Provenance: each value below was estimated by a machine-learned model emulating the named method, and none was calculated or measured. Some random noise has been added.

In the ML-estimated r2SCAN description of Cu(111) on C40-structured TaSi2(0001) with F at 0.85 monolayer coverage where the two meet (remark: not checked against measurements), the work of adhesion (energy per area to part the interface into relaxed surfaces, leaving the impurity where the energy is lower) is 0.9 J m⁻².
For the relaxed interfacial work of separation for Sn(100) bonded to lithium niobate-structured LiTaO3(10-10) with 3.6 atoms/nm² of B in between (remark: not checked against measurements), the ML-estimated r2SCAN value is 0.14 J m⁻².
ML-estimated HSE06 predicts the binding energy for neutral pair from neutral constituents (energy cost of separating the pair) for a H_Ge-Sc_i pair in zinc-blende Si0.5Ge0.5 (alloy with ordered site occupancy) to be about 3.1 eV.
In this work, the pairing energy (neutral defects, positive means attraction) for a substitutional Bi dopant complexed with a substitutional W dopant in α-Ge at the ML-estimated HSE06 level is 1.3 eV.
For reference, the ML-estimated HSE06 association energy (neutral pair from neutral constituents, positive if bound) for the Mnᵢ–Naᵢ center in zinc-blende SiGe (ordered alloy) is 0.5 eV.
The Eb (neutral pair from neutral constituents, > 0 is attractive) obtained with ML-estimated HSE06 for a vanadium-for-silicon substitution neighboring a zinc interstitial in zinc-blende SiGe (ordered mixed crystal) is 2.6 eV.
ML-estimated r2SCAN+rVV10 | a film of Ru(0001) on In2O3(0001) (corundum type) with Cl at a coverage of 3/4 ML at the interface (remark: this method failed a lab check: a work of adhesion's change between two substrates) | film-substrate work of separation (including relaxation, with the impurity remaining on the surface where it is more stable) | 0.27 J m⁻²
The ML-estimated HSE06 value of the binding energy Eb (neutral defects, positive means attraction) for the Cr_i–Pd_i center in carbon (Fd-3m, no. 227) is about 3.17 eV.
The binding energy for neutral pair from neutral constituents (isolated defects minus complex) obtained with ML-estimated HSE06 for a nearest-neighbor Sb_P–Ge_Ga pair in zinc-blende gallium phosphide (F-43m, cubic) is about 0.4 eV.
Next is a defect pair of a titanium atom occupying a germanium lattice site and an indium atom occupying a germanium lattice site in α-quartz GeO2 (P3_121), where ML-estimated HSE06 puts the binding energy (positive if they attract) (between neutral defects) at 1.1 eV.
